A fitted model's guesses for known or invented materials

MoO2(−101) with an In(101) overlayer by ML-r2SCAN+rVV10 (remark: this method failed a lab check) -> work of separation 0.67 J/m²
Ti6InSn (Pm-3), (321) surface by ML-r²SCAN -> work function 3.79 eV
BaO-terminated BaSnO3(001) with a Cd(0001) overlayer by ML-r2SCAN+rVV10 (remark: this method failed a lab check) -> work of separation 0.59 J/m²
Cr6GaSiNi3Bi7O35 (No. 139) by ML-r2SCAN+U -> shear modulus 65 GPa
AuAl2/ZnS(110) interface by ML-r2SCAN with HSE06 band edges (remark: this method failed a lab check) -> electron barrier 1.28 eV
C14H26N2O10 (No. 139) by ML-r2SCAN+rVV10 -> hole mass 6.5 m_e
cadmium aluminum selenide CdAl2Se4 (No. 166), (0001)-oriented surface, from the bulk band edges by ML-HSE -> ionization energy 5.26 eV
barium lead gallium oxide Ba7PbGa32O56 (No. 5) by ML-r²SCAN -> formation energy -2.24 eV per atom
amorphous Si85Hf15 oxide by ML-r2SCAN+rVV10 (remark: a learned potential made the glass) -> density 3.07 g/cm³
potassium barium protactinium oxide K2BaPa2O7 (No. 139) by ML-r²SCAN -> electronic permittivity 3.65
(001) Ti2GeAg3 surface (No. 1) by ML-r²SCAN -> surface energy 0.98 J/m²
(010) VZnAg2PO7 surface (No. 1), from the bulk band edges by ML-r²SCAN -> ionization energy 6.55 eV
amorphous Fe0.19Se0.81 by ML-r2SCAN with HSE06's shift (remark: a learned potential made the glass; this method failed a lab check) -> predicted Tauc gap 1.45 eV
SrCa2Li4 (Immm) by ML-r²SCAN -> formation energy 0.01 eV per atom
La6Sb5Te7 (No. 25) by ML-r2SCAN+rVV10 -> predicted band gap 0.00 eV
In0.75Ga0.25As/Al0.6875Ga0.3125As0.375Sb0.625 on Ge(110) by ML-HSE06 with spin–orbit coupling (remark: this method failed a lab check) -> hole barrier from the first layer into the second -0.22 eV